Machine-learning estimates, not calculations

* diamond-cubic Ge (space group Fd-3m), nearest-neighbor pair of a S atom occupying a Ge site and substitutional I on the Ge sublattice: ML-HSE06 (remark: shallow levels aren't counted) (+3/+1) level measured from the valence band maximum 0.3 eV
* tetragonal rutile SnO2, Ta atom occupying a Sn site beside C on the O site: estimated HSE06 stabilization energy of the pair in C_O(+4) + Ta_Sn(+1) → C_O–Ta_Sn(+5) -1.1 eV
* MgO (space group Fm-3m), C_O-V_O pair with charge +2, rock-salt: estimated r2SCAN diffusion barrier 3.05 eV
* HfZrO4 (space group Pc), substitutional Na on the Hf site next to N substituting for O, an ordered alloy: ML-predicted HSE06 binding energy (positive if they attract) (N_O(+3) + Na_Hf(-1) → N_O–Na_Hf(+2)) 3.18 eV
* α-quartz SiO2 (space group P3221), Mg_Si-O_i pair: ML-HSE06 (remark: shallow levels aren't counted) thermodynamic +1/0 level above the valence band 1.37 eV
* zinc-blende AlAs, V_As defect and an interstitial O atom side by side: surrogate HSE06 (remark: shallow levels aren't counted) energy of the +1/0 transition below the conduction band bottom 0.74 eV
* α-Al2O3, 1NN complex of W on the Al sublattice with the Al monovacancy: ML-estimated HSE06 complex binding energy for total charge -3 0.43 eV
* rutile (TiO2), first-neighbour pair formed by a single Si atom replacing Ti and one Ca atom in place of a host Ti atom: ML-estimated HSE06 (remark: shallow levels aren't counted) 0/-2 thermodynamic level (from VBM) 0.68 eV
* 2H-WS2 (space group P63/mmc), Sc atom occupying a W site beside a P atom occupying a S site: estimated HSE06 (remark: shallow levels aren't counted) transition level for -1/-2 relative to the VBM 0.77 eV
* m-HfO2, tin replacing a hafnium atom next to interstitial hydrogen: estimated HSE06 binding energy of the neutral pair 1.13 eV
* zinc-blende ZnTe, N_i defect immediately neighbouring Y at a site normally held by Zn: ML-HSE06 binding energy of the complex formed via Y_Zn(+1) + N_i(0) → Y_Zn–N_i(+1) 0.37 eV
* wurtzite GaN, 1NN complex of substitutional I on the N site with an extra Be atom between lattice sites: ML-HSE06 (remark: shallow levels aren't counted) thermodynamic +2/0 level above the valence band 3.07 eV
* diamond cubic Si (space group Fd-3m), interstitial Cr next to interstitial vanadium (V, which isn't a vacancy): surrogate DFT-HSE06 binding energy (positive if they attract) (Fermi level at the conduction band's bottom) 1.11 eV
* ZrO2 (space group P42/nmc), Ti migration by the interstitial mechanism, tetragonal, charge +4: estimated r2SCAN migration enthalpy 2.51 eV
* orthorhombic Si2N2O, In on Si's site next to interstitial H: estimated HSE06 energy gain upon In_Si(-1) + H_i(-1) → In_Si–H_i(-2) -0.47 eV
* bixbyite In2O3, nearest-neighbor pair of Cl replacing an O atom and Ca on the In site: surrogate HSE06 binding energy (positive if they attract) (Ca_In(-1) + Cl_O(+1) → Ca_In–Cl_O(0)) 0.6 eV